Estimates, from a fitted model

ML-estimated shear modulus [GPa]
As2Mn3Pt3Si, 41.5
TaC0.1485Sn0.8415 (Fm-3m), 64
BiCs, 6.3
Ga(Cd2Cu)4, 30.3
H5La2 (I4_1/amd), 38.6
P2Se3TeZn, 12.9
LaNi4.1Mn0.546Co0.364 (P6/mmm), 53
Hf3Pd4, 38.6